Estimates, from a fitted model

Columns: ML-estimated enthalpy of formation ΔH_f [eV/atom]; ML-estimated Young's modulus [GPa]
barium manganese rhodium oxide (Ba2MnRh6O12) = -1.55 129
SrY6Si4O18 = -3.69 171
Dy2Ti2S7 [P-1] = -1.84 96
potassium indium copper fluoride (K3InCu3F12) = -2.46 61
cesium europium tungsten oxide (CsEuW2O8) = -2.70 101
thulium scandium oxide (TmScO3) = -3.94 230
hexagonal Mn-Mo compound Mn2Mo [P63/mmc, hexagonal] = -0.05 256
cadmium mercury nitride (Cd0.1Hg1.9N6) = 0.76 25.8
sodium gold bromide (NaAuBr4) = -0.74 13.5
K9Si2N3O13 = -1.71 33.2
La2P2C2 = -0.88 89
selenium hydride = -0.06 11.1
potassium manganese molybdenum phosphide (K3Mn3MoP5) = -0.58 54
gadolinium(II) oxide = -3.13 203
Mg2Sb3F19 = -2.70 52
PdSe13 = -0.01 25.8